Machine-learning estimates, not calculations

{"compound": "monoclinic ZrO2", "system": "Ti substituting for Zr paired with a Cu interstitial", "method": "ML-predicted HSE06", "remark": "shallow levels aren't counted", "thermodynamic 0/-1 level above the valence band [eV]": 4.76}
{"compound": "ZrSiO4", "space_group": "I41/amd", "system": "nearest-neighbor pair of a phosphorus atom occupying a silicon site and a Cu_Si substitution", "method": "ML-estimated HSE06", "remark": "shallow levels aren't counted", "transition level above valence band (+2/+1) [eV]": 0.09}
{"compound": "HfZrO4", "space_group": "Pc", "system": "La on Zr's site next to Sc on Zr's site, an ordered alloy", "method": "ML-HSE06", "remark": "shallow levels aren't counted", "transition level above valence band (+2/+1) [eV]": 0.44}
{"compound": "zircon-type HfSiO4", "system": "Fe on Hf's site next to Si on Hf's site", "method": "surrogate HSE06", "remark": "shallow levels aren't counted", "transition level above valence band (+1/0) [eV]": 0.8}